At the ML-r²SCAN level, Rh2AuGa (space group P4/mmm) shows an intrinsic resistivity at 300 K of 12.7 μΩ cm. At the ML-r²SCAN level, Ti3NbC3 (space group Cmcm) shows an intrinsic resistivity at 300 K of 41.7 μΩ cm. According to ML-GGA-PBEsol, Ni3Ga (space group Pmmm) has an intrinsic resistivity at 300 K of 11.4 μΩ cm. At the ML-GGA-PBEsol level, La3InCu6Pd4Pt9 (space group P1) shows an intrinsic resistivity at 300 K of 28.6 μΩ cm. According to ML-GGA-PBEsol, MgPt (space group P4/mmm) has an intrinsic resistivity at 300 K of 3.00 μΩ cm. At the ML-GGA-PBEsol level, La4As2TeSe (space group P2/m) shows an intrinsic resistivity at 300 K of 23.2 μΩ cm. At the ML-r²SCAN level, CsAu2Sn2 (space group C2/m) shows an intrinsic resistivity at 300 K of 39.7 μΩ cm. According to ML-PBEsol + spin-orbit coupling, Hf5AlGa3 (space group P6_3/mcm) has an intrinsic resistivity at 300 K of 81 μΩ cm. At the ML-r²SCAN level, ScZn2Ge2 (space group Cmcm) shows an intrinsic resistivity at 300 K of 17.0 μΩ cm. According to ML-PBEsol + spin-orbit coupling, Ba5Mn5Bi (space group P-6m2) has an intrinsic resistivity at 300 K of 160 μΩ cm. At the ML-r²SCAN level, diplatinum silicide (Pt2Si) (space group Pnma) shows an intrinsic resistivity at 300 K of 19.6 μΩ cm. At the ML-r²SCAN level, PrPd3Si2 (space group P6/mmm) shows an intrinsic resistivity at 300 K of 29.8 μΩ cm. At the ML-r²SCAN level, LaDyZn2Ga2 (space group P3m1) shows an intrinsic resistivity at 300 K of 29.8 μΩ cm. According to ML-r²SCAN, Lu2Au3Mg5 (space group Cmc2_1) has an intrinsic resistivity at 300 K of 31.0 μΩ cm. According to ML-r²SCAN, Pt15GeB16 (space group Cm) has an intrinsic resistivity at 300 K of 44.9 μΩ cm. At the ML-r²SCAN level, YLu3Sn6Rh4Pb9 (space group P6/m) shows an intrinsic resistivity at 300 K of 78 μΩ cm.